Estimates for ideal, clean interfaces

ML-predicted r2SCAN+rVV10 predicts that a Zr₅Ge₃ (0001)/WS₂ (0001) junction (remark: this method failed a lab check: work of separation) has an ideal work of separation of 1.25 J m-2.
ML-predicted r2SCAN+rVV10 predicts that a TaGe₂ (101̄0)/RuB₂ (110) junction has an ideal work of separation of 3.11 J m-2.
ML-predicted r2SCAN+rVV10 gives Fm-3m Rh(111) on Fm-3m HgF2(111) (remark: this method failed a lab check: work of separation) an ideal work of separation of 1.53 J m-2.
ML-predicted r2SCAN+rVV10 gives an YAg (110)/ThNiSn (110) junction (remark: this method failed a lab check: work of separation) an ideal work of separation of 2.26 J m-2.
ML-predicted r2SCAN+rVV10 gives an Ag₂F (101̄0)/Mo (100) junction an ideal work of separation of 3.02 J m-2.
ML-predicted r2SCAN+rVV10 predicts that a BeS (110)/PbSe (110) junction has an ideal work of separation of 0.34 J m-2.
ML-predicted r2SCAN+rVV10 predicts that a Be (0001)/Hf₅Al₃N (101̄1) junction has an ideal work of separation of 2.92 J m-2.
ML-predicted r2SCAN+rVV10 predicts that Im-3m V(110) on Fddd TiSi2(010) has an ideal work of separation of 3.95 J m-2.
ML-predicted r2SCAN+rVV10 gives the Ti-ended Ti₃SiC₂ (0001)/Sr (111) interface (remark: this method has passed no lab check, and failed one on pairs that react) an ideal work of separation of 1.79 J m-2.
ML-predicted r2SCAN+rVV10 gives a Pt₂Si (100)/Nb₃Al₂C (110) junction an ideal work of separation of 3.71 J m-2.
ML-predicted r2SCAN+rVV10 gives Pm-3m FeRh(100) on Immm LiC(112) (remark: this method failed a lab check: work of separation) an ideal work of separation of 1.97 J m-2.
ML-predicted r2SCAN+rVV10 gives Fm-3m Pd(100) on I4/m Ga2Te5(101) (remark: this method failed a lab check: work of separation) an ideal work of separation of 2.6 J m-2.
ML-predicted r2SCAN+rVV10 gives Pm-3n V3Sb(100) on Fm-3m Cs2PtCl6(100) (remark: this method failed a lab check: work of separation) an ideal work of separation of 0.55 J m-2.
ML-predicted r2SCAN+rVV10 gives P4/nmm ZrSiSe(001) on I4/mcm W2B(001) an ideal work of separation of 2.32 J m-2.
ML-predicted r2SCAN+rVV10 predicts that a SrNbO₃ (100)/Ag (110) junction has an ideal work of separation of 1.59 J m-2.
ML-predicted r2SCAN+rVV10 predicts that a Ti₂AlC (0001)/TaN (101̄1) (P6̄2m) junction has an ideal work of separation of 4.31 J m-2.